All results below come from a machine-learned surrogate that estimates what the named method would give; none is a calculation or measurement. Some random noise has been added.

As for the Hf/Ge(001) interface with interstitial Cr (remark: an idealized interface), the dopant segregation energy (best interface site relative to the semiconductor interior, negative if the interface is preferred) with surrogate r2SCAN comes out at -2.8 eV.
With the surrogate r2SCAN functional, the dopant segregation energy for the Au interstitial at the boundary between SiGe(110) and a film of YGe (CrB type) (remark: an idealized interface) works out to -1.4 eV.
What does surrogate r2SCAN give for the interface segregation energy (referenced to the dopant inside the semiconductor, negative if the best interface site attracts it) of one Hf atom in an interstitial position in the interfacial region of Ga (α-gallium)/Si(110) (remark: an idealized interface)? about -3.3 eV.
With the surrogate r2SCAN functional, the solute segregation energy (energy with the dopant at its preferred interface site less that with it in the semiconductor) for an interstitial Sc atom at an interface site in the Sb (arsenic type)/Si(111) stack (remark: an idealized interface) works out to about -2.9 eV.
The surrogate r2SCAN functional places the interfacial segregation energy for the Al_Si substitutional defect at the buried interface of Ca5Ge3-covered Si(110) (remark: an idealized interface) at about -1.5 eV.
Surrogate r2SCAN predicts the interfacial segregation energy for vanadium at an interstitial site in the interfacial region of EuSi2/Si(110) (remark: an idealized interface) to be -2.52 eV.
The short answer is that the surrogate r2SCAN segregation energy (final minus initial energy as the dopant leaves the semiconductor interior for the best interface site) for one Zn atom in place of a host Si atom at the interface that SiGe(110) forms with Mn5Ge3 (remark: an idealized interface) is about -1.2 eV.
